Surrogate-model predictions

crystal & space group & case & method & remark & result \\
\hline
alpha-Al₂O₃ & R-3c & (Ag_Al–Sc_Al) defect complex & ML-estimated DFT-HSE06 & shallow levels aren't counted & transition level above valence band (0/-1) 1.38 eV \\
4H-SiC & P63mc & In on C's site next to Ti on Si's site & estimated DFT-HSE06 & shallow levels aren't counted & transition level above valence band (+1/0) 1.11 eV \\
baddeleyite-type HfO₂ & - & (C_Hf–P_Hf) defect complex & estimated DFT-HSE06 & shallow levels aren't counted & transition level above valence band (+2/+1) 0.71 eV \\
monoclinic ZrO₂ & P2₁/c & (Be_Zr–Feᵢ) defect complex & ML-predicted DFT-HSE06 & shallow levels aren't counted & transition level above valence band (+1/0) 2.25 eV \\